{"formula": "Nd2Be2SiO7", "sg": "P-421m", "xc": "ML-DD-r²SCANH", "remark": "4f levels left out", "difference between the lowest direct and fundamental band gaps (E_dir − Eg) in DD-r2SCANH [eV]": 0.05}
{"formula": "Sr3Lu6Si7O26", "sg": "P-31m", "xc": "ML-DD-r²SCANH", "difference between the lowest direct and fundamental band gaps (E_dir − Eg) in DD-r2SCANH [eV]": 0.01}
{"formula": "Cs2YReP4", "sg": "Pmn21", "xc": "ML-DD-r²SCANH with spin-orbit coupling", "difference between the lowest direct and fundamental band gaps (E_dir − Eg) in DD-r2SCANH [eV]": 0.04}
{"formula": "rhombohedral Cl6Li2NaY", "sg": "R3", "xc": "ML-DD-r²SCANH with spin-orbit coupling", "difference between the lowest direct and fundamental band gaps (E_dir − Eg) in DD-r2SCANH [eV]": 0.05}
{"formula": "tetragonal Al2BeGeP4", "sg": "I-42m", "xc": "ML-DD-r²SCANH", "difference between the lowest direct and fundamental band gaps (E_dir − Eg) in DD-r2SCANH [eV]": 0.23}
{"formula": "monoclinic Ca3N5SbTi", "sg": "P2", "xc": "ML-DD-r²SCANH with spin-orbit coupling", "difference between the lowest direct and fundamental band gaps (E_dir − Eg) in DD-r2SCANH [eV]": 0.05}
{"formula": "rhombohedral La3O6Y", "sg": "R-3", "xc": "ML-DD-r²SCANH with spin-orbit coupling", "difference between the lowest direct and fundamental band gaps (E_dir − Eg) in DD-r2SCANH [eV]": 0.03}
{"formula": "cubic AlAs4B3", "sg": "P-43m", "xc": "ML-DD-r²SCANH with spin-orbit coupling", "difference between the lowest direct and fundamental band gaps (E_dir − Eg) in DD-r2SCANH [eV]": 0.03}
{"formula": "triclinic As6Be3K2Sn3", "sg": "P-1", "xc": "ML-DD-r²SCANH with spin-orbit coupling", "difference between the lowest direct and fundamental band gaps (E_dir − Eg) in DD-r2SCANH [eV]": 0.07}
{"formula": "tetragonal CaGa2N4Si", "sg": "I-42m", "xc": "ML-DD-r²SCANH with spin-orbit coupling", "difference between the lowest direct and fundamental band gaps (E_dir − Eg) in DD-r2SCANH [eV]": 0.27}
{"formula": "tetragonal As2BaMg2", "sg": "I4/mmm", "xc": "ML-DD-r²SCANH with spin-orbit coupling", "difference between the lowest direct and fundamental band gaps (E_dir − Eg) in DD-r2SCANH [eV]": 0.19}
{"formula": "monoclinic Cu2MnSSeSiTe2", "sg": "C2", "xc": "ML-DD-r²SCANH with spin-orbit coupling", "difference between the lowest direct and fundamental band gaps (E_dir − Eg) in DD-r2SCANH [eV]": 0.05}
{"formula": "Lu3AsO7", "sg": "Cmcm", "xc": "ML-DD-r²SCANH with spin-orbit coupling", "difference between the lowest direct and fundamental band gaps (E_dir − Eg) in DD-r2SCANH [eV]": 0.24}
{"formula": "Sr3Sm4O9", "sg": "R3", "xc": "ML-DD-r²SCANH", "remark": "4f levels left out", "difference between the lowest direct and fundamental band gaps (E_dir − Eg) in DD-r2SCANH [eV]": 0.03}
{"formula": "tetragonal AsErHgO", "sg": "P4/nmm", "xc": "ML-DD-r²SCANH", "remark": "4f levels left out", "difference between the lowest direct and fundamental band gaps (E_dir − Eg) in DD-r2SCANH [eV]": 0.01}
{"formula": "PbWO4", "sg": "I41/a", "xc": "ML-DD-r²SCANH with spin-orbit coupling", "difference between the lowest direct and fundamental band gaps (E_dir − Eg) in DD-r2SCANH [eV]": 0.09}
{"formula": "Ca9Co8Hg3Te12", "sg": "R-3", "xc": "ML-DD-r²SCANH with spin-orbit coupling", "difference between the lowest direct and fundamental band gaps (E_dir − Eg) in DD-r2SCANH [eV]": 0.06}
{"formula": "tetragonal AlBiCdS4", "sg": "P4/nnc", "xc": "ML-DD-r²SCANH with spin-orbit coupling", "difference between the lowest direct and fundamental band gaps (E_dir − Eg) in DD-r2SCANH [eV]": 0.13}
{"formula": "monoclinic AlF5Mg", "sg": "C2/c", "xc": "ML-DD-r²SCANH with spin-orbit coupling", "difference between the lowest direct and fundamental band gaps (E_dir − Eg) in DD-r2SCANH [eV]": 0.00}
{"formula": "cubic LiRhS2", "sg": "Fd-3m", "xc": "ML-DD-r²SCANH with spin-orbit coupling", "difference between the lowest direct and fundamental band gaps (E_dir − Eg) in DD-r2SCANH [eV]": 0.03}
{"formula": "LaBi5Te9", "sg": "Cm", "xc": "ML-DD-r²SCANH with spin-orbit coupling", "difference between the lowest direct and fundamental band gaps (E_dir − Eg) in DD-r2SCANH [eV]": 0.04}
{"formula": "orthorhombic CaCsS3Tl", "sg": "Cmcm", "xc": "ML-DD-r²SCANH with spin-orbit coupling", "difference between the lowest direct and fundamental band gaps (E_dir − Eg) in DD-r2SCANH [eV]": 0.01}
{"formula": "tetragonal Ag2F14Ir2Pd2Sn", "sg": "P4_2nm", "xc": "ML-DD-r²SCANH with spin-orbit coupling", "difference between the lowest direct and fundamental band gaps (E_dir − Eg) in DD-r2SCANH [eV]": 0.01}
{"formula": "tetragonal KMgSb", "sg": "P4/nmm", "xc": "ML-DD-r²SCANH with spin-orbit coupling", "difference between the lowest direct and fundamental band gaps (E_dir − Eg) in DD-r2SCANH [eV]": 0.03}
{"formula": "orthorhombic CdSe4Y2", "sg": "Pnma", "xc": "ML-DD-r²SCANH with spin-orbit coupling", "difference between the lowest direct and fundamental band gaps (E_dir − Eg) in DD-r2SCANH [eV]": 0.00}
{"formula": "tetragonal Br2I2SeSi2Te", "sg": "P4/nbm", "xc": "ML-DD-r²SCANH with spin-orbit coupling", "difference between the lowest direct and fundamental band gaps (E_dir − Eg) in DD-r2SCANH [eV]": 0.02}
{"formula": "rhombohedral F21H24Mn6PtSb6", "sg": "R-3", "xc": "ML-DD-r²SCANH with spin-orbit coupling", "difference between the lowest direct and fundamental band gaps (E_dir − Eg) in DD-r2SCANH [eV]": 0.01}
{"formula": "calcioaravaipaite (AlCa2F9Pb)", "xc": "ML-DD-r²SCANH with spin-orbit coupling", "difference between the lowest direct and fundamental band gaps (E_dir − Eg) in DD-r2SCANH [eV]": 0.04}
{"formula": "monoclinic Al7Ga5O17", "sg": "Cm", "xc": "ML-DD-r²SCANH", "difference between the lowest direct and fundamental band gaps (E_dir − Eg) in DD-r2SCANH [eV]": 0.14}
{"formula": "MgZn2Se3", "sg": "Cc", "xc": "ML-DD-r²SCANH with spin-orbit coupling", "difference between the lowest direct and fundamental band gaps (E_dir − Eg) in DD-r2SCANH [eV]": 0.00}
{"formula": "Co3F8", "sg": "Cc", "xc": "ML-DD-r²SCANH with spin-orbit coupling", "difference between the lowest direct and fundamental band gaps (E_dir − Eg) in DD-r2SCANH [eV]": 0.02}
{"formula": "trigonal AsBa2CaP", "sg": "P3_121", "xc": "ML-DD-r²SCANH with spin-orbit coupling", "difference between the lowest direct and fundamental band gaps (E_dir − Eg) in DD-r2SCANH [eV]": 0.01}